Predictions of a model fitted to DFT for materials that may not exist (not calculations).

- MgGa(BO3)F2 [P63/m], at 300 K: ML-DFT-r2SCAN isotope-pure lattice thermal conductivity (LTC) 8.3 W m⁻¹ K⁻¹
- Ti₃InBiN₂O₆ [P2]: ML-DFT-r2SCAN average LTC at 300 K excluding isotope scattering, from r2SCAN Boltzmann transport calculations 4.0 W m⁻¹ K⁻¹
- As₂Pt₃Se₂S₄ [P3̄m1]: ML-DFT-r2SCAN average LTC at 300 K excluding isotope scattering, from r2SCAN Boltzmann transport calculations 14.5 W m⁻¹ K⁻¹
- BaCa₂MoN₄ [Pbca], temperature: 300 K: ML-DFT-r2SCAN isotope-pure lattice thermal conductivity (LTC) 1.86 W m⁻¹ K⁻¹
- RbInWO₄BrCl [C2/m], temperature: 300: ML-DFT-r2SCAN average LTC at 300 K excluding isotope scattering, from r2SCAN Boltzmann transport calculations 0.60 W m⁻¹ K⁻¹
- Al2O2(CN2) [P63/mmc], at 300 K: ML-DFT-r2SCAN isotope-pure lattice thermal conductivity (LTC) 29.2 W m⁻¹ K⁻¹
- BaSiP₂ [I4̄2d], temperature: 300 K: ML-r²SCAN+rVV10 isotope-pure lattice thermal conductivity (LTC) 2.87 W m⁻¹ K⁻¹
- Pb2BiVO6 [Cmc21], at 300 K: ML-r²SCAN+U isotope-pure lattice thermal conductivity (LTC) 0.93 W m⁻¹ K⁻¹